Properties predicted by machine learning for real and hypothetical materials.

glassy Al0.56Si0.44O1.028N0.462 was studied in ML-r²SCAN with HSE06's shift (remark: a learned potential made the glass; this method failed a lab check), where its predicted E_Tauc equals 5.27 eV. Within ML-r²SCAN+rVV10, the Ag (100)–BiOI monolayer interface is found to have an energy per unit area to separate the interface into unrelaxed slabs of 0.50 J/m^2. potassium gadolinium tungstate (KGdW2O8) (C2, monoclinic) was studied in ML-HSE06, where its electronic contribution to the dielectric constant equals 3.80. Within ML-r2SCAN, Zr4InGaN2 (P-6m2) is found to have a bulk modulus B0 of 148 GPa.